Surrogate-model predictions

Calculations on a defect pair of a Se-on-As substitution and a P-on-As substitution in gallium arsenide with ML-HSE06 yield a binding energy of the complex (positive means attraction) for (P_As–Se_As)⁺ from P_As⁰ + Se_As⁺ of -0.01 eV.
With ML-estimated r2SCAN, we obtain for interstitial Fe (Feᵢ) diffusion in zinc telluride (doubly positive) a migration barrier of 0.55 eV.
With estimated HSE06, we obtain for a defect pair of a Mg-on-Ge substitution and an In-on-Ge substitution in α-quartz germanium dioxide (remark: shallow levels aren't counted) an E(0/-) - E_VBM of 1.87 eV.
With surrogate HSE06, we obtain for a defect pair of a H interstitial and a Zr-on-Hf substitution in ferroelectric orthorhombic hafnium oxide a binding energy of the complex (positive means attraction) for neutral defects of 0.1 eV.